Machine-learning estimates, not calculations

ML-predicted r2SCAN+rVV10 gives hexagonal Cd(10-11)/tetragonal Ga2AsP(100) [zincblende (110)] (remark: this method failed a lab check: work of separation) a work of separation of 0.95 J m⁻².

ML-predicted r2SCAN+rVV10 gives F-43m GaN(110) on P3121 BeF2(10-11) a work of separation of 1.02 J m⁻².

ML-predicted r2SCAN+rVV10 predicts that tetragonal TiSb2(112)/β-Ta2N(10-10) has a work of separation of 3.22 J m⁻².

ML-predicted r2SCAN+rVV10 predicts that Fm-3m LaN(100) on Fm-3m Rb2S(110) has a work of separation of 0.45 J m⁻².

ML-predicted r2SCAN+rVV10 predicts that cubic GaP(110)/orthorhombic BaSiN2(010) has a work of separation of 0.5 J m⁻².

ML-predicted r2SCAN+rVV10 gives γ′-Cu3Al(100)/tetragonal Nb4N5(100) a work of separation of 2.07 J m⁻².

ML-predicted r2SCAN+rVV10 gives monoclinic TaSb2(001)/tetragonal Zr2Ni(110) a work of separation of 3.32 J m⁻².

ML-predicted r2SCAN+rVV10 gives bcc Cs(110)/tetragonal CuAu(001) a work of separation of 1.04 J m⁻².

ML-predicted r2SCAN+rVV10 predicts that hexagonal MoC(11-20)/cubic Nb3Sn(111) has a work of separation of 4.09 J m⁻².

ML-predicted r2SCAN+rVV10 predicts that Pm-3n Mo3Si(110) on Fm-3m Pt(110) has a work of separation of 6.28 J m⁻².

ML-predicted r2SCAN+rVV10 predicts that P63mc CdBr2(0001) [4H polytype] on Fm-3m Rb2PbCl6(111) has a work of separation of 0.2 J m⁻².

ML-predicted r2SCAN+rVV10 gives the corundum-type Ga2O3(0001)/Cu3Au(111) interface (remark: this method failed a lab check: a work of adhesion's change between two substrates) a work of separation of 1.44 J m⁻².

ML-predicted r2SCAN+rVV10 predicts that fcc Ag(110)/tetragonal Ni3P(110) has a work of separation of 2.05 J m⁻².

ML-predicted r2SCAN+rVV10 predicts that cubic K2Pt(111)/hexagonal GaS(0001) has a work of separation of 0.28 J m⁻².

ML-predicted r2SCAN+rVV10 gives cubic NbC(100)/orthorhombic Ca2Sn(100) (remark: this method failed a lab check: work of separation) a work of separation of 0.93 J m⁻².

ML-predicted r2SCAN+rVV10 gives tetragonal Hf2Ge(101)/cubic SrS(100) (remark: this method failed a lab check: work of separation) a work of separation of 1.09 J m⁻².